A fitted model's guesses.

* monolayer MoTe2 on HfN(100): ML-r2SCAN+rVV10 with HSE06 band edges (remark: this method failed a lab check) n-type Schottky barrier height 0.50 eV
* monolayer MoSe2 on TaC(100): ML-r2SCAN+rVV10 with HSE06 band edges (remark: this method failed a lab check) n-type Schottky barrier height 0.30 eV
* single-layer BiOCl supported on Mg (0001): ML-r2SCAN+rVV10 with HSE06 band edges (remark: this method failed a lab check) n-type Schottky barrier height -0.46 eV
* single-layer MoS2 supported on Ta (111): ML-r2SCAN+rVV10 with HSE06 band edges (remark: this method failed a lab check) n-type Schottky barrier height 0.70 eV
* single-layer PdSe2 supported on In (001): ML-r2SCAN+rVV10 with HSE06 band edges (remark: this method failed a lab check) n-type Schottky barrier height 0.65 eV
* single-layer ZrS3 supported on Al (100): ML-r2SCAN+rVV10 with HSE06 band edges (remark: this method failed a lab check) n-type Schottky barrier height 0.11 eV
* single-layer MoSSe (S side down) supported on MoSi2 (110): ML-r2SCAN+rVV10 with HSE06 band edges (remark: this method failed a lab check) n-type Schottky barrier height 0.38 eV
* single-layer h-BN supported on Mg (0001): ML-r2SCAN+rVV10 with HSE06 band edges (remark: this method failed a lab check) n-type Schottky barrier height 2.53 eV